Approximate values from a learned model for real and hypothetical materials:

a-Hf₀.₇₁Lu₀.₁₆Li₀.₁₃Ox was studied in ML-r2SCAN with HSE06's shift (remark: a learned potential made the glass; this method failed a lab check), where its predicted Eg (Tauc) equals 5.53 eV. monolayer WSSe (Se side down) on Cu(100) was studied in ML-r2SCAN+rVV10 with HSE06 band edges (remark: this method failed a lab check), where its n-type barrier height equals 0.86 eV. Li2Ba5Sr10Ge32 (P1) was studied in ML-r2SCAN, where its formation enthalpy equals -0.53 eV per atom. Within ML-r2SCAN, KCd2AlS4 (I-42m, tetragonal) is found to have a high-frequency relative permittivity of 4.63. Within ML-r2SCAN, the (100) surface of BiB7O12 (P1) is found to have a surface energy of 0.58 J/m^2. Within ML-r2SCAN+rVV10, 1L-MoSi2N4 on a NiSi2(110) electrode is found to have an unrelaxed interfacial cleavage energy of 0.34 J/m^2. CuAg7(P2O7)4 (C2) was studied in ML-r2SCAN, where its formation enthalpy equals -1.58 eV per atom. Os diffusion via vacancies in Bi5Os2O12 (C2/m, monoclinic) (ion charge: 2, path: the easiest) was studied in ML-r2SCAN on a learned potential's paths, where its activation energy for migration equals 2.96 eV. CaZrV2Se8 (I-4m2, tetragonal) (at 300 K) was studied in ML-r2SCAN, where its κ_lat without phonon-isotope scattering equals 1.25 W/(m K). The (111) surface of Ba8Lu3HfTa4O24 (Pm-3m) was studied in ML-r2SCAN, where its E_vac − EF equals 2.61 eV. Within ML-r2SCAN, a-Zr0.89Sc0.11O1.945 (remark: a learned potential made the glass) is found to have a dielectric constant κ (static) of 23.9. Within ML-r2SCAN+rVV10, W2Re3O2N8H5 (P1, triclinic) is found to have a conduction-band effective mass of 0.60 m0. Within ML-r2SCAN, KZrO2 (R-3m, rhombohedral) is found to have an electron-phonon resistivity at 300 K of 26.2 micro-ohm cm. the junction between β-Al0.25In0.25Ga1.5O3 and β-AlGaO3, coherently strained to (010)-oriented β-Al0.75In0.25GaO3 was studied in an ML model of a dielectric-dependent hybrid + spin-orbit coupling (remark: this method failed a lab check), where its conduction-band edge of β-AlGaO3 above that of β-Al0.25In0.25Ga1.5O3 equals 1.10 eV. The (112) surface of Sc5Sb2P (Pnma) was studied in ML-r2SCAN, where its surface energy equals 1.17 J/m^2. Ta(100) on top of hexagonal GaN(11-20) was studied in ML-r2SCAN+rVV10 (remark: this method failed a lab check), where its W_sep equals 3.25 J/m^2. Within ML-r2SCAN+rVV10, Al(001) deposited on rock salt-type NbC(110) (remark: this method failed a lab check) is found to have a W_sep of 3.54 J/m^2. Within an ML model of a dielectric-dependent hybrid + spin-orbit coupling, PbSnO3/PbZr0.25Ge0.75O3 on SrTiO3(001) (remark: this method failed a lab check) is found to have a valence-band edge of PbSnO3 above that of PbZr0.25Ge0.75O3 of -0.20 eV. Within ML-r2SCAN with HSE06 band edges, a film of TaRu on 6H-SiC(000-1) (remark: this method failed a lab check) is found to have an n-type barrier height of 1.01 eV. A Se vacancy (V_Se) in Mg3Te2Se (Cc, monoclinic) was studied in ML-r2SCAN+rVV10 with HSE06 band edges (remark: further charges may be stable), where its (0/1-) CTL above the VBM equals 3.00 eV. P63/mmc Lu(0001) on P21/c La2Si2O7(001) was studied in ML-r2SCAN+rVV10 with HSE06 band edges (remark: this method failed a lab check), where its n-type barrier height equals 1.99 eV. The (110) surface of Sc4TiCu5 (P4/mmm) was studied in ML-RPBE, where its H adsorption energy (RPBE) equals -0.77 eV. Within ML-r2SCAN, K2GeO2S (C2/m, monoclinic) is found to have a conduction-band effective mass of 0.45 m0. Sr6Hg4PPdAu2 (P-4, tetragonal) was studied in ML-r2SCAN+rVV10, where its elastic shear modulus equals 17.5 GPa.